Co2Zr4H9 in P-1, triclinic, neutral Zr-site vacancy (V_Zr), at the Zr-rich extreme; ML-r²SCAN; E_form 2.72 eV
GaSbS in C2/m, monoclinic, neutral Sb-site vacancy (V_Sb), at the Sb-rich extreme; ML-r2SCAN+rVV10; E_form 1.65 eV
HgMg3SO3 in Cm, monoclinic, neutral Hg-site vacancy (V_Hg), at the Hg-rich extreme; ML-r2SCAN+rVV10; E_form 2.27 eV
Ni10CrC4 in Pnma, orthorhombic, neutral Ni-site vacancy (V_Ni), at the Ni-rich extreme; ML-r²SCAN; E_form 0.93 eV
La2RuZn6 in C2/m, neutral Zn vacancy, Zn-rich; ML-r²SCAN; E_form 0.91 eV
IrYC2 in Amm2, orthorhombic, neutral C-site vacancy (V_C), at the C-rich extreme; ML-r²SCAN; E_form 1.16 eV
Ir5TmY4 in P4/mmm, tetragonal, neutral Y-site vacancy (V_Y), at the Y-rich extreme; ML-r²SCAN; E_form 3.87 eV
RbNaNb2O6 in P4/mmm, neutral O vacancy, O-rich; ML-r²SCAN; E_form 4.48 eV